# A fitted model's guesses for possibly hypothetical materials

Formula  Space group  System  Method  Remark  Result
Si1−xGex (x = 0.25)/AlP1−xSbx (x = 0.375) heterojunction, coherently strained to (110)-oriented MgS0.9375Se0.0625  -  -  ML-HSE06+SOC  this method failed a lab check  E_v(Si0.75Ge0.25) - E_v(AlP0.625Sb0.375) 0.2 eV
monoclinic NbSb2 (001) on a cubic CdSe (100) substrate  -  -  ML-r2SCAN+rVV10 with HSE06 band edges  this method failed a lab check  barrier height Φ_Bn 0.1 eV
La3Mn2Al7AgPd5  Immm  -  ML-r²SCAN  -  plasma frequency 2.7 eV
AlP1−xSbx (x = 0.375)/InxGa1−xAs (x = 0.125) heterojunction, coherently strained to (110)-oriented Si0.75Ge0.25  -  -  ML-HSE06+SOC  this method failed a lab check  E_v(AlP0.625Sb0.375) - E_v(In0.125Ga0.875As) -0.1 eV
Hf2In2C  R-3m  -  ML-r²SCAN  -  estimated E_g 0.0 eV
Cd (0001) deposited on Si3N4 (10−10) (β-silicon nitride type)  -  -  ML-r2SCAN+rVV10  this method failed a lab check  interface separation energy 1.3 J/m2
Mn4ZnCdTe4Pt4  Fd-3m  -  ML-r²SCAN  -  E_f -0.5 eV atom⁻¹
MgMoO4  C2/m  hydrogen interstitial (H_{i}), in the growth environment that most promotes this defect  ML-r2SCAN with HSE06 band edges  further charges may be stable  E_form (E_F at midgap) 0.4 eV
Li2IrSi8  Ama2  -  ML-r²SCAN  -  modulus of rigidity (G) 59 GPa
Os (0001) deposited on scheelite-structured BaWO4 (001)  -  -  ML-r2SCAN+rVV10 with HSE06 band edges  -  barrier height Φ_Bn 2.2 eV
amorphous Nb59Ge41 oxide  -  -  ML-r2SCAN+rVV10  a learned potential made the glass  formation energy per atom (E_form) -2.4 eV atom⁻¹
orthorhombic YAlO3 (100) deposited on tetragonal Pb2ZrTiO6 (110) [perovskite (100)]  -  -  ML-r2SCAN+rVV10 with HSE06 band edges  -  E_v(YAlO3) - E_v(Pb2ZrTiO6) -1.3 eV
Al  Fm-3m  dilute S solute  ML-r²SCAN  -  heat of solution ΔH_sol from the pure element 0.8 eV
InP1−xSbx (x = 0.4375)/InAs1−xPx (x = 0.875) heterojunction, coherently strained to (001)-oriented InP  -  -  ML-HSE06+SOC  this method failed a lab check  E_v(InP0.5625Sb0.4375) - E_v(InAs0.125P0.875) 0.8 eV
YZr2Ni4Si4  Immm  -  ML-r²SCAN  -  plasma frequency 2.4 eV
amorphous SiO2/HfO2 with an oxide layer of 75% Pr and 25% Sn  -  -  ML-r²SCAN  a learned potential made the glass; this method failed a lab check; the HfO2 is largely crystalline  threshold-voltage change (ΔV_TH) -0.49 V
NaNb9C6Se6  P-31m  (0001) surface  an ML model of the study of adsorption in HSE06+D4 (starting from r2SCAN's structures)  -  adsorption energy of oxygen from HSE06 with the D4 dispersion correction 2.2 eV
melt-quenched amorphous 75.8SiO2–19.3La2O3–5Al2O3 (mol%)  -  -  ML-r²SCAN  a learned potential made the glass  static relative permittivity 10
PdPt3 (112) surface  I4/mmm  -  ML-RPBE  -  Cl adsorption energy (RPBE) -0.4 eV
a-Co62P26Fe6Zr6  -  -  ML-r²SCAN  a learned potential made the glass  density (d) 7.7 g/cm^3
ScAsO4  P2_1/c  -  ML-r²SCAN  -  ε_inf 3.7
SrSnxGe1−xO3 (x = 0.75)/SrSnxTi1−xO3 (x = 0.75) heterojunction, coherently strained to (001)-oriented SrTiO3  -  -  an ML model of a dielectric-dependent hybrid+SOC  this method failed a lab check  E_c(SrSn0.75Ti0.25O3) - E_c(SrSn0.75Ge0.25O3) 1.3 eV
Cu3Ni2Sn3O14  P6_3mc  at a temperature of 300 K  ML-r²SCAN  -  κ_L (isotopically pure) 7 W/mK
BaGeTeO6  P-6c2  Al on Ge's site  ML-HSE06  further charges may be stable  acceptor ionization energy (0/-1) 1.1 eV